Approximate values: calculated results with some random noise added.

The table lists the approximate r2SCAN with HSE06 band edges E$_{c}$ − E$_{F}$ at the interface for the interface between ZrSi$_{2}$ and InP(001) (remark: this method failed a lab check: a barrier's change between two contacts on one III–V crystal; this method failed a lab check: a barrier's change between two nitrides or other such compounds on Si or Ge) as about 0.3 eV.
In this work, the E$_{c}$ − E$_{F}$ at the interface for the TiAl(101)/CaO(110) interface at the approximate r2SCAN+rVV10 with HSE06 band edges level is 2.00 eV.
Question: For the Ti$_{3}$C$_{2}$Cl$_{2}$/single-layer Bi$_{2}$Se$_{3}$ junction (remark: this method failed a lab check: a barrier's change between two contacts, against spectra), what is the E$_{c}$ − E$_{F}$ at the interface in approximate r2SCAN+rVV10 with HSE06 band edges? Answer: -0.71 eV.
The approximate r2SCAN+rVV10 with HSE06 band edges number for the E$_{c}$ − E$_{F}$ at the interface of the CuPd(110)/MoO$_{3}$(100) interface is 0.50 eV.
The approximate r2SCAN with HSE06 band edges number for the E$_{c}$ − E$_{F}$ at the interface of the interface between C$_{49}$-TiSi$_{2}$ and Si(001), with segregated Au (remark: this method failed its lab check) is about 0.6 eV.
We consider P-6m2 TaN(11-20) on Pnma SrZnO2(001) (remark: this method failed a lab check: a barrier's change between two metals on one substrate), for which the approximate r2SCAN+rVV10 with HSE06 band edges E$_{c}$ − E$_{F}$ at the interface is 0.31 eV.
We report the approximate r2SCAN+rVV10 with HSE06 band edges E$_{c}$ − E$_{F}$ at the interface for monolayer ZrNCl on Bi(0001) (remark: this method failed a lab check: a barrier's change between two contacts, against spectra) as 0.12 eV.
The short answer is that the approximate r2SCAN with HSE06 band edges E$_{c}$ − E$_{F}$ at the interface for TiSi on Si(111), with segregated Mo (remark: this method failed its lab check) is 0.9 eV.
Entry for P63/mmc Be(0001) on F-43m CdS(110) (remark: this method failed a lab check: a barrier's change between two metals on one substrate): approximate r2SCAN+rVV10 with HSE06 band edges E$_{c}$ − E$_{F}$ at the interface = -0.45 eV.
For the interface between ZrPt$_{3}$ and AlAs(001) (remark: this method failed its lab check), approximate r2SCAN with HSE06 band edges gives the E$_{c}$ − E$_{F}$ at the interface as about 0.72 eV.
What does approximate r2SCAN with HSE06 band edges give for the E$_{c}$ − E$_{F}$ at the interface of the interface between Ta$_{2}$Si and Si(001), with segregated Ba (remark: this method failed its lab check)? about 0.74 eV.
If approximate r2SCAN+rVV10 with HSE06 band edges is used for the Sb(0001)/MgTiO$_{3}$(10$\bar{1}$4) interface, the resulting E$_{c}$ − E$_{F}$ at the interface is about 1.70 eV.
Approximate r2SCAN+rVV10 with HSE06 band edges | Fm-3m Pt(100) on P4/nmm NdSF(001) (remark: this method failed a lab check: a barrier's change between two metals on one substrate; 4f levels left out) | E$_{c}$ − E$_{F}$ at the interface | about -0.43 eV
For a system consisting of the orthorhombic Ru$_{5}$Si$_{3}$(110)/orthorhombic SrH$_{2}$(100) interface (remark: this method failed a lab check: a barrier's change between two metals on one substrate), the approximate r2SCAN+rVV10 with HSE06 band edges E$_{c}$ − E$_{F}$ at the interface is 1.86 eV.
If approximate r2SCAN with HSE06 band edges is used for the interface between Os and c-BN(110) (remark: this method failed its lab check), the resulting E$_{c}$ − E$_{F}$ at the interface is about 3.62 eV.
Based on approximate r2SCAN with HSE06 band edges, the E$_{c}$ − E$_{F}$ at the interface for the interface between Sc$_{3}$Si$_{5}$ and O-terminated diamond(001) (remark: this method failed its lab check) is estimated at 2.6 eV.
For monolayer Sb2Te3 on PdBi2 (remark: this method failed a lab check: a barrier's change between two contacts, against spectra), approximate r2SCAN+rVV10 with HSE06 band edges gives the E$_{c}$ − E$_{F}$ at the interface as about -0.01 eV.
If approximate r2SCAN+rVV10 with HSE06 band edges is used for the cubic La(111)/cubic Cs$_{2}$SnCl$_{6}$(111) interface (remark: this method failed a lab check: a barrier's change between two metals on one substrate), the resulting E$_{c}$ − E$_{F}$ at the interface is -0.7 eV.
